Estimates for ideal, clean interfaces

{"formula": "BaF2 (110) on a P (010) substrate", "xc": "estimated r2SCAN+rVV10", "work of separation [J/m²]": 0.27}
{"formula": "ZrTe3 (001) on a ScAl3 (111) substrate", "xc": "estimated r2SCAN+rVV10", "work of separation [J/m²]": 0.9}
{"formula": "Ir (111) on a RbHoSe2 (0001) substrate", "xc": "estimated r2SCAN+rVV10", "remark": "this method failed a lab check: work of separation", "work of separation [J/m²]": 0.44}
{"formula": "Ni (100) on a TiSi2 (001) (Fddd) substrate", "xc": "estimated r2SCAN+rVV10", "work of separation [J/m²]": 5}
{"formula": "HfSi (110) on an ErNiSb (110) substrate", "xc": "estimated r2SCAN+rVV10", "remark": "this method failed a lab check: work of separation", "work of separation [J/m²]": 2.32}
{"formula": "MoB (001) on a TiH2 (101) substrate", "xc": "estimated r2SCAN+rVV10", "work of separation [J/m²]": 3.23}
{"formula": "R-3m Y2C(0001) on Fm-3m La(111)", "xc": "estimated r2SCAN+rVV10", "work of separation [J/m²]": 1.76}
{"formula": "YB2 (10-10) on a PrBr3 (10-11) substrate", "xc": "estimated r2SCAN+rVV10", "remark": "this method failed a lab check: work of separation", "work of separation [J/m²]": 1.2}